1. C6H16Cl4Cu2N2 (space group P21/c, monoclinic): ML-r2SCAN+rVV10 predicted direct band gap deformation potential ∂Eg,dir/∂ln V -1.9 eV
2. Mg2ZnHg2Te2Se3 (space group P213, cubic): ML-r2SCAN+rVV10 energy separation ΔE to the next valence band 0.00 eV
3. Sr2MgSb2 (space group Cmc21), Al on Mg's site: ML-r2SCAN+rVV10 with HSE06 band edges (remark: further charges may be stable) (+1/0) defect level below the bottom of the conduction band 0.0 eV
4. PdNbO2 (space group R-3m, rhombohedral): ML-r2SCAN+U hydrostatic bulk modulus 188 GPa
5. Ti2GeIn2 (space group P4/m, tetragonal): ML-r²SCAN bulk/shear modulus ratio 1.9
6. Rh6MoNb (space group P4/mmm, tetragonal): ML-r²SCAN ε2^inter(0.5 eV) 43
7. Ca3In5Sn10Pd6 (space group P-1, triclinic): ML-r²SCAN small-sphere absorption in water over the 400–700 nm range 13 μm²/μm³
8. SrMgMn2Zn (space group I-4m2, tetragonal): ML-r²SCAN reflectivity (633 nm) 59 %
9. Ta2NiTe4 (space group P-3m1, trigonal): ML-r2SCAN+rVV10 electronic DOS g(EF) 0.43 per eV per atom
10. MnAl2SeTe3 (space group P1, triclinic): ML-r²SCAN valence-band separation Ev1 − Ev2 within the VBM spin channel 0.07 eV
11. Ba4Mg3Au (space group P4/mmm, tetragonal): ML-r²SCAN product of resistivity and electron mean free path along the least favourable axis 23 ×10⁻¹⁶ Ω m²
12. BiGe5 (space group P21/m, monoclinic): ML-r²SCAN lowest plasma frequency ωp 1.7 eV
13. cubic LaMg2(100) grown on cubic HfN(100), coincidence cell 2: ML-r2SCAN+rVV10 CPD 1.0 eV
14. CaAgBiTe3 (space group C2/m): ML-r2SCAN+rVV10 and r2SCAN polaron binding energy Ep (holes) 16 meV
15. RhHfTe (space group P4/nmm): ML-r²SCAN energy width ΔE of the hyperbolic window 0.02 eV
16. Ag2PtZn4 (space group I4/mmm, tetragonal): ML-r²SCAN sound velocity vT (shear mode) 1.9 km s⁻¹